These calculated values have been blurred a little, so none is exact.

Approximate r2SCAN predicts the activation energy for diffusion (E_a) for Au migration by the vacancy mechanism in Ti (P63/mmc, hcp, on Ti's site, paired with a vacancy of Ti) to be 2.80 eV.
[approximate r2SCAN] The segregation energy at the most favorable site for Hg in Mo at 650 K is -1.44 eV.
The work per unit area to separate the interface without relaxation that approximate r2SCAN assigns to Ti3Nb on amorphous ZrO2 (remark: a learned potential made the glass) is about 4.7 J m-2.
Applied to nitrogen-vacancy-assisted migration of nitrogen-site carbon in aluminium nitride (q=0), approximate r2SCAN gives the activation barrier for 3D migration (upper bound) as 5.18 eV.
Property: migration energy for two-dimensional diffusion in the (0 0 1) plane; system: gallium-vacancy-assisted migration of gallium-site beryllium in gallium mononitride (q=-4) (remark: The guest and the vacancy have formal charges of one sign, so they may repel, and be kept together only by the definition); approximate r2SCAN value: 2.37 eV.
In this work, the ΔE vs. main interface site (As site, In0.5Ga0.5As atomic layer 1) for Sb in place of As or P at the interface of In0.5Ga0.5As on InP(001) (1.43×10¹⁴ per cm²) at the approximate r2SCAN level is -0.01 eV.
With approximate r2SCAN, the segregation energy relative to bulk silicon for the Si0.75Ge0.25/Si(001) heterojunction with Pb on an interfacial Ge or Si site (0.84×10¹⁴ cm⁻²) (remark: the alloy is an ordered stand-in) is -0.1 eV.
The approximate HSE06 value of the ε(0/-2) − E_v for oxygen incorporated on the arsenic sublattice neighboring the hydrogen interstitial (O_As–H_i) in aluminium arsenide (remark: the host may rearrange around O_As–H_i(-2); at or just beyond a band edge in HSE06) is about 2.28 eV.
The approximate HSE06 result for the migration barrier for 3D diffusion of chlorine diffusing interstitially in rutile titanium(IV) oxide (P42/mnm, q=-1) (remark: r2SCAN's barrier changed by +0.42 eV from the smaller supercell to the larger, so it may not be converged in the cell's size; In r2SCAN another form that isn't compact lies up to 0.5 eV below the one that the barrier counts from) is 1.59 eV.
Our approximate r2SCAN estimate of the relative energy of the most stable configuration found at 5.45 Å separation (q = +2, closest pair set to zero) for a substitutional tin dopant neighboring a substitutional tellurium dopant (Sn_Si–Te_Si) in elemental silicon is 0.11 eV.
According to approximate r2SCAN, the ΔE vs. main interface site (As site, GaAs atomic layer 4) for P in place of As at the interface of Al0.25Ga0.75As on GaAs(001) (1.56×10¹⁴ per cm²) equals 0.0 eV.
[approximate r2SCAN] The relative energy of the most stable configuration found at 4.71 Å separation (q = 0, closest pair set to zero) for a substitutional indium dopant neighboring a substitutional phosphorus dopant (In_Ge–P_Ge) in germanium is about 0.48 eV.
Density functional theory with approximate HSE06+SOC puts the valence band offset (In0.125Al0.5Ga0.375As relative to AlAs) for In0.125Al0.5Ga0.375As/AlAs on In0.3125Al0.6875As(001) at about 0.31 eV.
